Estimated by a model fitted to DFT

| Compound | Space group | Case | Functional | Remark | Result |
|---|---|---|---|---|---|
| zincite (ZnO) | - | complex formed by a zinc interstitial and a zinc interstitial (Znᵢ–Znᵢ) | estimated DFT-HSE06 | shallow levels aren't counted | trap depth Ec − Et (+4/+2) 0.54 eV |
| monoclinic HfO₂ | P2₁/c, No. 14 | complex formed by lanthanum on the hafnium site and nickel at an interstitial site (La_{Hf}–Niᵢ) | ML-DFT-HSE06 | shallow levels aren't counted | trap depth Ec − Et (+2/+1) 4.39 eV |
| rhombohedral LaAlO₃ | R3̄c, No. 167 | complex formed by sodium on the aluminum site and sodium on the lanthanum site (Na_{Al}–Na_{La}) | ML-DFT-HSE06 | shallow levels aren't counted | trap depth Ec − Et (0/-1) 4.72 eV |
| alpha-SnO | P4/nmm, No. 129 | complex formed by molybdenum on the tin site and yttrium on the tin site (Mo_{Sn}–Y_{Sn}) | ML-predicted DFT-HSE06 | shallow levels aren't counted | trap depth Ec − Et (+3/+2) 0.48 eV |
| hexagonal La2O3 | P-3m1 | C on O's site next to a vacancy of O | surrogate DFT-HSE06 | shallow levels aren't counted | trap depth Ec − Et (0/-1) 1.08 eV |
| α-quartz SiO₂ | - | complex formed by tellurium on the oxygen site and an oxygen interstitial (Te_{O}–Oᵢ) | estimated DFT-HSE06 | shallow levels aren't counted | trap depth Ec − Et (0/-1) 2.73 eV |